junction between YInO₃ and AgTa₀.₂₅Nb₀.₇₅O₃, pseudomorphic on Ba₀.₅Ca₀.₅Hf₀.₅Ti₀.₅O₃(001) by an ML model of a dielectric-dependent hybrid+SOC (remark: this method failed a lab check) => band offset VBM(first layer) − VBM(second layer) -0.7 eV
β-Al0.75Ga1.25O3/β-AlGaO3 on β-Al0.5In0.25Ga1.25O3(−201) by an ML model of a dielectric-dependent hybrid+SOC (remark: this method failed a lab check) => band offset VBM(first layer) − VBM(second layer) 0.1 eV
junction between SrZrO₃ and La₀.₅Y₀.₅LuO₃, pseudomorphic on SrHfO₃(001) by an ML model of a dielectric-dependent hybrid+SOC (remark: this method failed a lab check) => band offset VBM(first layer) − VBM(second layer) -1.0 eV
junction between β-Al₀.₇₅In₀.₅Ga₀.₇₅O₃ and β-In₀.₂₅Ga₁.₇₅O₃, pseudomorphic on β-Al₀.₅In₀.₂₅Ga₁.₂₅O₃(2̄01) by an ML model of a dielectric-dependent hybrid+SOC (remark: this method failed a lab check) => band offset VBM(first layer) − VBM(second layer) 0.1 eV
junction between BaSn₀.₂₅Ti₀.₇₅O₃ and NaTaO₃, pseudomorphic on SrHf₀.₅Sn₀.₅O₃(001) by an ML model of a dielectric-dependent hybrid+SOC (remark: this method failed a lab check) => band offset VBM(first layer) − VBM(second layer) 0.0 eV
junction between Ba₀.₅Sr₀.₅Sn₀.₅Ti₀.₅O₃ and SrHfO₃, pseudomorphic on SrTiO₃(001) by an ML model of a dielectric-dependent hybrid+SOC (remark: this method failed a lab check) => band offset VBM(first layer) − VBM(second layer) 0.1 eV
K0.5Na0.5NbO3/NaNbO3 on Sr0.5Pb0.5TiO3(001) by an ML model of a dielectric-dependent hybrid+SOC (remark: this method failed a lab check) => band offset VBM(first layer) − VBM(second layer) 0.1 eV
junction between K₀.₅Ag₀.₅NbO₃ and KTaO₃, pseudomorphic on K₀.₅Ag₀.₅TaO₃(001) by an ML model of a dielectric-dependent hybrid+SOC (remark: this method failed a lab check) => band offset VBM(first layer) − VBM(second layer) 0.5 eV
Sr0.5Ca0.5TiO3/KTaO3 on NdGaO3(001) by an ML model of a dielectric-dependent hybrid+SOC (remark: this method failed a lab check) => band offset VBM(first layer) − VBM(second layer) 0.4 eV
PbTiO3/AgTa0.25Nb0.75O3 on Ba0.5Pb0.5TiO3(001) by an ML model of a dielectric-dependent hybrid+SOC (remark: this method failed a lab check) => band offset VBM(first layer) − VBM(second layer) 0.4 eV
BiYO3/SrZrO3 on SrTiO3(001) by an ML model of a dielectric-dependent hybrid+SOC (remark: this method failed a lab check) => band offset VBM(first layer) − VBM(second layer) 1.5 eV
junction between La₀.₅Y₀.₅Al₀.₂₅Sc₀.₇₅O₃ and PbTiO₃, pseudomorphic on SrHfO₃(001) by an ML model of a dielectric-dependent hybrid+SOC (remark: this method failed a lab check) => band offset VBM(first layer) − VBM(second layer) -1.1 eV
junction between Sr₀.₅Ca₀.₅TiO₃ and Ba₀.₅Ca₀.₅Hf₀.₂₅Sn₀.₇₅O₃, pseudomorphic on SrZrO₃(001) by an ML model of a dielectric-dependent hybrid+SOC (remark: this method failed a lab check) => band offset VBM(first layer) − VBM(second layer) 1.0 eV
junction between Ba₀.₅Ca₀.₅Sn₀.₇₅Ti₀.₂₅O₃ and Ba₀.₅Pb₀.₅Hf₀.₂₅Sn₀.₇₅O₃, pseudomorphic on Ba₀.₅Pb₀.₅Hf₀.₂₅Sn₀.₇₅O₃(001) by an ML model of a dielectric-dependent hybrid+SOC (remark: this method failed a lab check) => band offset VBM(first layer) − VBM(second layer) -0.4 eV
junction between LaScO₃ and CaSnO₃, pseudomorphic on PrScO₃(001) by an ML model of a dielectric-dependent hybrid+SOC (remark: this method failed a lab check) => band offset VBM(first layer) − VBM(second layer) 0.7 eV
β-Al0.5In0.25Ga1.25O3/β-Al0.75Ga1.25O3 on β-Ga2O3(001) by an ML model of a dielectric-dependent hybrid+SOC (remark: this method failed a lab check) => band offset VBM(first layer) − VBM(second layer) 0.1 eV
BaHf0.75Ti0.25O3/LaAl0.25In0.75O3 on LaScO3(001) by an ML model of a dielectric-dependent hybrid+SOC (remark: this method failed a lab check) => band offset VBM(first layer) − VBM(second layer) -0.3 eV
La0.5Y0.5ScO3/KTaO3 on AgNbO3(001) by an ML model of a dielectric-dependent hybrid+SOC (remark: this method failed a lab check) => band offset VBM(first layer) − VBM(second layer) 0.2 eV
La0.5Bi0.5Al0.75Sc0.25O3/PbHf0.5Ti0.5O3 on Ba0.5Pb0.5TiO3(001) by an ML model of a dielectric-dependent hybrid+SOC (remark: this method failed a lab check) => band offset VBM(first layer) − VBM(second layer) -0.7 eV
junction between BaHf₀.₇₅Ge₀.₂₅O₃ and LaAl₀.₇₅In₀.₂₅O₃, pseudomorphic on CaHf₀.₅Sn₀.₅O₃(001) by an ML model of a dielectric-dependent hybrid+SOC (remark: this method failed a lab check) => band offset VBM(first layer) − VBM(second layer) -0.3 eV
SrZr0.5Hf0.5O3/PbSnO3 on Ca0.5Pb0.5HfO3(001) by an ML model of a dielectric-dependent hybrid+SOC (remark: this method failed a lab check) => band offset VBM(first layer) − VBM(second layer) -1.0 eV
junction between SrGeO₃ and PbHf₀.₇₅Ti₀.₂₅O₃, pseudomorphic on NdGaO₃(001) by an ML model of a dielectric-dependent hybrid+SOC (remark: this method failed a lab check) => band offset VBM(first layer) − VBM(second layer) -1.1 eV
junction between β-Al₀.₇₅Ga₁.₂₅O₃ and β-In₀.₂₅Ga₁.₇₅O₃, pseudomorphic on β-In₀.₂₅Ga₁.₇₅O₃(2̄01) by an ML model of a dielectric-dependent hybrid+SOC (remark: this method failed a lab check) => band offset VBM(first layer) − VBM(second layer) -0.1 eV
PbHfO3/KTa0.25Nb0.75O3 on PrScO3(001) by an ML model of a dielectric-dependent hybrid+SOC (remark: this method failed a lab check) => band offset VBM(first layer) − VBM(second layer) 0.7 eV
CaGeO3/KTa0.75Nb0.25O3 on CaTiO3(001) by an ML model of a dielectric-dependent hybrid+SOC (remark: this method failed a lab check) => band offset VBM(first layer) − VBM(second layer) -0.1 eV
junction between K₀.₅Na₀.₅TaO₃ and Ca₀.₅Pb₀.₅ZrO₃, pseudomorphic on CaHf₀.₇₅Ti₀.₂₅O₃(001) by an ML model of a dielectric-dependent hybrid+SOC (remark: this method failed a lab check) => band offset VBM(first layer) − VBM(second layer) -1.3 eV
junction between β-In₀.₂₅Ga₁.₇₅O₃ and β-Al₁.₂₅Ga₀.₇₅O₃, pseudomorphic on β-Al₀.₇₅In₀.₅Ga₀.₇₅O₃(010) by an ML model of a dielectric-dependent hybrid+SOC (remark: this method failed a lab check) => band offset VBM(first layer) − VBM(second layer) 0.0 eV
Sr0.5Ca0.5ZrO3/K0.5Ag0.5Ta0.75Sb0.25O3 on PrScO3(001) by an ML model of a dielectric-dependent hybrid+SOC (remark: this method failed a lab check) => band offset VBM(first layer) − VBM(second layer) -0.5 eV
junction between LaGa₀.₇₅Sc₀.₂₅O₃ and KNbO₃, pseudomorphic on PrScO₃(001) by an ML model of a dielectric-dependent hybrid+SOC (remark: this method failed a lab check) => band offset VBM(first layer) − VBM(second layer) -0.2 eV
junction between YScO₃ and KTa₀.₅Sb₀.₅O₃, pseudomorphic on PbTiO₃(001) by an ML model of a dielectric-dependent hybrid+SOC (remark: this method failed a lab check) => band offset VBM(first layer) − VBM(second layer) 0.5 eV
junction between β-Al₁.₂₅In₀.₅Ga₀.₂₅O₃ and β-Al₁.₅In₀.₅O₃, pseudomorphic on β-Ga₂O₃(001) by an ML model of a dielectric-dependent hybrid+SOC (remark: this method failed a lab check) => band offset VBM(first layer) − VBM(second layer) 0.1 eV
junction between LaGa₀.₅Y₀.₅O₃ and LaAl₀.₂₅Sc₀.₇₅O₃, pseudomorphic on SrTiO₃(001) by an ML model of a dielectric-dependent hybrid+SOC (remark: this method failed a lab check) => band offset VBM(first layer) − VBM(second layer) -0.1 eV